Estimates for ideal, clean interfaces

ML-predicted r²SCAN+rVV10 gives Cd(0001) in contact with Sr-terminated SrVO3(001) (remark: this method has passed no lab check, and failed one on pairs that react) a work of separation of 0.69 J/m². ML-predicted r²SCAN+rVV10 gives I4_1/amd YSi2(001) covered by Pm-3m RuAl(100) a work of separation of 5.58 J/m². ML-predicted r²SCAN+rVV10 predicts that I-42d CuInTe2(001) covered by F-43m InAs(110) has a work of separation of 0.81 J/m². ML-predicted r²SCAN+rVV10 gives Pn-3m Ag2O(100) covered by I4/mmm Mn2Au(001) (remark: this method failed a lab check: work of separation) a work of separation of 3.51 J/m². ML-predicted r²SCAN+rVV10 predicts that Fm-3m AgCl(110) covered by R-3c AlF3(10-14) has a work of separation of 0.63 J/m². ML-predicted r²SCAN+rVV10 gives Im-3m Cs(110) on I4/mcm Pt3Ge(112) a work of separation of 1.43 J/m². ML-predicted r²SCAN+rVV10 predicts that C222_1 Y3TaO7(110) covered by P-3m1 Er2O2Se(0001) has a work of separation of 2.18 J/m². ML-predicted r²SCAN+rVV10 predicts that Pbcm PbO(100) covered by P-3m1 SrMg2N2(10-11) has a work of separation of 0.43 J/m².